Estimates, from a fitted model

# ML-estimated Debye temperature [K]; ML-estimated thermal conductivity κ [W/(m K)]
NiSbS<sub>3</sub> is 250 2.02
AuCu<sub>4</sub>Tm is 269 28.9
AgSr<sub>2</sub>Si<sub>3</sub> is 337 1.99
Mg<sub>2</sub>BaAs<sub>2</sub> is 318 4.95
Fe<sub>4</sub>TbAs<sub>12</sub> is 415 2.92
ZrNi2Al0.8Ga0.2 is 306 10.8
W<sub>0.69</sub>Mo<sub>0.31</sub> is 398 133
SnNiTe<sub>3</sub> is 170 1.98
PbTi<sub>2</sub> is 272 3.39
RhReCuFe is 351 26.2
SmLaTeSO is 227 1.73
InTiSb is 267 12.3
AgNaICl is 143 0.370
Pd<sub>2.22</sub>Au<sub>1.0368</sub>Pt<sub>0.0432</sub>Sn<sub>0.7</sub> is 215 30.2
Pd<sub>2</sub>Zn<sub>2</sub>Ba is 203 32.5
W<sub>2</sub>Eu<sub>2</sub>O<sub>7</sub> is 360 2.76